Surrogate-model predictions

Task: estimate the ML-estimated HSE06 result for Zn on the Al sublattice next to the Ta-on-Al substitution in wurtzite AlN.
Answer: binding energy (positive if they attract) (between neutral defects) 4.17 eV

Task: estimate the estimated HSE06 result for a complex of fluorine at a tellurium site and a titanium atom occupying a cadmium site in zinc-blende CdTe (space group F-43m).
Answer: E_B (neutral) 0.54 eV

Task: estimate the estimated HSE06 result for the nearest-neighbour configuration of Te on the C sublattice and one Li atom in an interstitial position in 4H-SiC (space group P63mc).
Answer: complex binding energy with E_F at the conduction band's bottom 0.85 eV

Q: What does estimated HSE06 give for the 1NN complex of the Cu-on-Zn substitution with B at a site normally held by Zn in wurtzite ZnO (space group P63mc)?
A: The binding energy for B_Zn(+1) + Cu_Zn(0) → B_Zn–Cu_Zn(+1) is 0.23 eV.

Q: What does ML-estimated HSE06 give for Lu substituting for Ti and one Be atom in place of a host Ti atom on neighbouring sites in anatase TiO2?
A: The binding energy of the -3 complex is 0.01 eV.

Task: estimate the surrogate HSE06 result for interstitial Cr next to interstitial Na in monoclinic HfO2.
Answer: neutral-state association energy 1.15 eV

Task: estimate the ML-HSE06 result for the nearest-neighbour configuration of Mo substituting for W and Sn at a site normally held by W in bulk 2H-WS2.
Answer: fixed-charge binding energy for Mo_W(0) + Sn_W(0) → Mo_W–Sn_W(0) -0.2 eV

Q: What does ML-predicted HSE06 give for La on Al's site next to S on O's site in α-Al2O3 (space group R-3c)?
A: The binding energy evaluated at mid-gap is 0.35 eV.

Q: What does estimated HSE06 give for the nearest-neighbour configuration of substitutional Fe on the Zr site and P occupying one O site in baddeleyite (ZrO2)?
A: The complex binding energy for total charge +4 is 2.26 eV.

Task: estimate the ML-predicted HSE06 result for a single Te atom replacing C and the Ge_C substitutional defect side by side in cubic diamond (C).
Answer: fixed-charge binding energy for Ge_C(0) + Te_C(0) → Ge_C–Te_C(0) -1.13 eV

Task: estimate the ML-predicted HSE06 result for the 1NN complex of a single Ni interstitial with the Au-on-Si substitution in silicon.
Answer: binding energy (positive if they attract) (Au_Si(0) + Ni_i(0) → Au_Si–Ni_i(0)) 0.64 eV

Q: What does estimated HSE06 give for a complex of Hf on the Ga site and Si replacing a Sb atom in GaSb-I?
A: The complex binding energy with E_F at the conduction band's bottom is 0.37 eV.

Task: estimate the ML-HSE06 result for the H interstitial next to the K-on-Si substitution in β-Si3N4 (space group P63/m).
Answer: neutral binding energy 4.9 eV

Q: What does surrogate HSE06 give for a complex of a C atom occupying a N site and Ti in place of one Ga atom in wurtzite GaN (space group P63mc)?
A: The complex binding energy for total charge 0 is 0.75 eV.

Q: What does ML-HSE06 give for the nearest-neighbour configuration of Na occupying one Si site and Mg substituting for Si in α-quartz SiO2 (space group P3221)?
A: The binding energy (positive if they attract) (Mg_Si(0) + Na_Si(+1) → Mg_Si–Na_Si(+1)) is 4.1 eV.

Task: estimate the ML-estimated HSE06 result for the Ge_Hf-Li_i pair in HfZrO4 (space group Pc) (an ordered alloy).
Answer: binding energy (attraction positive) for Ge_Hf(-2) + Li_i(+1) → Ge_Hf–Li_i(-1) 0.86 eV

Q: What does ML-predicted HSE06 give for an extra, interstitial Cu atom paired with an extra, interstitial Na atom in rutile GeO2?
A: The binding energy (attraction positive) for Cu_i(+2) + Na_i(+1) → Cu_i–Na_i(+3) is -0.49 eV.

Task: estimate the estimated HSE06 result for Ge in place of one La atom paired with a Fe interstitial in hexagonal La2O3.
Answer: binding energy with pair and constituents neutral 1.88 eV

Q: What does estimated HSE06 give for Sb in place of one In atom paired with Sb in place of one Zn atom in InGaZnO4 (space group P2/m) (an ordered alloy)?
A: The pair binding energy at total charge +1 is -0.4 eV.

Task: estimate the ML-HSE06 result for a complex of antimony replacing a silicon atom and a F_i interstitial in zinc-blende SiGe (space group F-43m) (an ordered alloy).
Answer: neutral binding energy 1.5 eV

Task: estimate the surrogate HSE06 result for the K_Ge-P_Ge pair in germanium.
Answer: pair binding energy at total charge +1 1.05 eV

Q: What does estimated HSE06 give for an extra, interstitial O atom beside a Re_B substitution in hexagonal BN?
A: The energy lowering upon pairing, Re_B(0) + O_i(-2) → Re_B–O_i(-2) is 2.13 eV.

Q: What does estimated HSE06 give for a single As vacancy paired with Ge substituting for Ga at nearest-neighbour distance in zinc-blende GaAs (space group F-43m)?
A: The binding energy with pair and constituents neutral is 1.48 eV.

Q: What does estimated HSE06 give for the F_i-Li_i pair in β-Ga2O3 (space group C2/m)?
A: The binding energy of the complex formed via F_i(+1) + Li_i(+1) → F_i–Li_i(+2) is 0 eV.